{"compound": "Sc2Au3Si2", "space_group": "Pbam", "method": "ML-r2SCAN", "bandwidth of hyperbolic dispersion [eV]": 0.000}
{"compound": "tetragonal Sr₆Al₃Sn₁₁Ir₂Rh₆", "space_group": "P4/mbm", "method": "ML-r2SCAN", "bandwidth of hyperbolic dispersion [eV]": 0.000}
{"compound": "hexagonal Ag₅Bi", "space_group": "P6̄2m", "method": "ML-r2SCAN", "bandwidth of hyperbolic dispersion [eV]": 0.000}
{"compound": "rhombohedral Sc₁₁Al₃Ni", "space_group": "R3̄m", "method": "ML-r2SCAN", "bandwidth of hyperbolic dispersion [eV]": 0.000}
{"compound": "In8C3O", "space_group": "R-3m", "method": "ML-r2SCAN", "bandwidth of hyperbolic dispersion [eV]": 0.000}
{"compound": "tetragonal ZrRuAuP", "space_group": "P4/nmm", "method": "ML-r2SCAN+rVV10", "bandwidth of hyperbolic dispersion [eV]": 0.000}
{"compound": "tetragonal FePd₄Ir", "space_group": "P4/mmm", "method": "ML-r2SCAN", "bandwidth of hyperbolic dispersion [eV]": 0.000}
{"compound": "Sc6CN2S3", "space_group": "C2/m", "method": "ML-r2SCAN", "bandwidth of hyperbolic dispersion [eV]": 0.131}